Task: estimate the ML-r²SCAN result for one titanium and one nitrogen atom with their lattice sites swapped in ZnTiN2 in I-42d, tetragonal (charge: 0).
Answer: energy cost of swapping two nearby atoms 9.1 eV

Task: estimate the ML-r²SCAN result for one barium and one strontium atom with their lattice sites swapped in Ba3Sr2Si2N6 in C2/c, monoclinic (charge: 0).
Answer: energy cost of swapping two nearby atoms 0.5 eV

Q: What does ML-r²SCAN give for Sr and Bi on each other's sites in Sr2BiBO5 in P-1 (charge: 0)?
A: The energy cost of swapping two nearby atoms is 1.1 eV.

Q: What does ML-r²SCAN give for one cobalt and one nickel atom with their lattice sites swapped in Co3NiIr8 in Pm-3m, cubic (charge: 0)?
A: The energy cost of swapping two nearby atoms is -0.2 eV.

Q: What does ML-r²SCAN give for one hydrogen and one silver atom with their lattice sites swapped in Ag3H19C12N12 in P-1, triclinic (charge: 0)?
A: The energy cost of swapping two nearby atoms is 1.1 eV.

Q: What does ML-r²SCAN give for one platinum and one nickel atom with their lattice sites swapped in TiNi4Pt3 in I4/mmm, tetragonal (charge: 0)?
A: The energy cost of swapping two nearby atoms is 0.1 eV.

Task: estimate the ML-r²SCAN result for one aluminum and one tantalum atom with their lattice sites swapped in Ta4Al3 in P6/mmm, hexagonal (charge: 0).
Answer: energy cost of swapping two nearby atoms 1.8 eV

Q: What does ML-r²SCAN give for one scandium and one cobalt atom with their lattice sites swapped in UCoSc4 in P-62m, hexagonal (charge: 0)?
A: The energy cost of swapping two nearby atoms is 1.7 eV.

Q: What does ML-r²SCAN give for one barium and one vanadium atom with their lattice sites swapped in Ba2VN3 in C2/c, monoclinic (charge: 0)?
A: The energy cost of swapping two nearby atoms is 5.8 eV.

Q: What does ML-r²SCAN give for one vanadium and one titanium atom with their lattice sites swapped in TiTaV3Al2C3 in R3m, rhombohedral (charge: 0)?
A: The energy cost of swapping two nearby atoms is -0.1 eV.

Q: What does ML-r²SCAN give for one lithium and one manganese atom with their lattice sites swapped in Li2MnF6 in P-31m, trigonal (charge: 0)?
A: The energy cost of swapping two nearby atoms is 3.8 eV.

Q: What does ML-r²SCAN give for one manganese and one ruthenium atom with their lattice sites swapped in MnRu7 in P4/mmm, tetragonal (charge: 0)?
A: The energy cost of swapping two nearby atoms is -0.1 eV.

Task: estimate the ML-r²SCAN result for one gallium and one antimony atom with their lattice sites swapped in Ga4Pd15Sb in P4/mmm, tetragonal (charge: 0).
Answer: energy cost of swapping two nearby atoms 0.0 eV

Task: estimate the ML-r2SCAN+U result for one uranium and one calcium atom with their lattice sites swapped in Sr2CaUO6 in P21/c, monoclinic (charge: 0).
Answer: energy cost of swapping two nearby atoms 2.8 eV

Task: estimate the ML-r²SCAN result for one arsenic and one indium atom with their lattice sites swapped in In8As7N in F-43m, cubic (charge: 0).
Answer: energy cost of swapping two nearby atoms 2.1 eV

Q: What does ML-r²SCAN give for one mercury and one silicon atom with their lattice sites swapped in EuHgSi in P63mc, hexagonal (charge: 0)?
A: The energy cost of swapping two nearby atoms is 0.6 eV.